Machine-learning estimates, not calculations

Formula  Method  Remark  Ideal work of separation [J/m²]
film of rhombohedral Pt2Te3 (0001) on cubic Tl2PtCl6 (111)  surrogate r2SCAN+rVV10  this method failed a lab check: work of separation  0.35
I4/mcm Cr5B3(101) on Pm-3n Nb3Te(110)  surrogate r2SCAN+rVV10  -  5.67
film of cubic Ni (100) on cubic HfN (100)  surrogate r2SCAN+rVV10  -  3.41
film of tetragonal YSi2 (001) on tetragonal PrOI (001)  surrogate r2SCAN+rVV10  this method failed a lab check: work of separation  0.31
P63/mmc CuS(0001) on Pm-3m LaB6(111)  surrogate r2SCAN+rVV10  -  1.34
Im-3m Mo(110) on I-42d AgGaTe2(110)  surrogate r2SCAN+rVV10  this method failed a lab check: work of separation  2.22
film of tetragonal TaAs (103) on monoclinic ZnWO4 (010)  surrogate r2SCAN+rVV10  this method failed a lab check: work of separation  0.56
film of monoclinic TiO (001) on cubic Al (100)  surrogate r2SCAN+rVV10  -  1.81
film of tetragonal NbAs (103) on trigonal ZrTe2 (0001)  surrogate r2SCAN+rVV10  -  0.52
Pbam PbZrO3(001) on Pa-3 PtAs2(100)  surrogate r2SCAN+rVV10  -  1
film of cubic SrMg (110) on tetragonal Nb3Si2 (100)  surrogate r2SCAN+rVV10  -  2.21
film of trigonal PdTe2 (0001) on cubic Fe3O4 (111)  surrogate r2SCAN+rVV10  -  1.68
film of rhombohedral Y2C (10-14) on cubic Ca3BiN (110)  surrogate r2SCAN+rVV10  this method failed a lab check: work of separation  0.78
film of cubic V3Sb (111) on trigonal IrGe4 (0001)  surrogate r2SCAN+rVV10  -  3.77
film of orthorhombic CuSe2 (101) on trigonal MgCl2 (0001)  surrogate r2SCAN+rVV10  this method failed a lab check: work of separation  0.17
film of hexagonal Sc5Si3 (10-10) on cubic ZrN (100)  surrogate r2SCAN+rVV10  -  2.33
film of cubic BaNbO3 (110) on cubic NbIr3 (100)  surrogate r2SCAN+rVV10  -  2.44
film of orthorhombic CaTiO3 (001) on cubic InAs (110)  surrogate r2SCAN+rVV10  -  0.52
film of cubic Fe (100) on tetragonal Nb3B2 (100)  surrogate r2SCAN+rVV10  -  4.86
film of cubic Mg3P2 (110) on orthorhombic SrGd2O4 (001)  surrogate r2SCAN+rVV10  -  1.04
Ni(001) on Nb2C(01−11) (anti-CdI2 structure)  surrogate r2SCAN+rVV10  this method has passed no lab check, and failed one on pairs that react  4.24
film of hexagonal CaAgAs (10-10) on hexagonal CdS (0001)A  surrogate r2SCAN+rVV10  -  1.28
film of cubic Au (100) on orthorhombic TiSi (001)  surrogate r2SCAN+rVV10  -  2.69
film of hexagonal Os (0001) on orthorhombic Mo2C (010)  surrogate r2SCAN+rVV10  -  5.4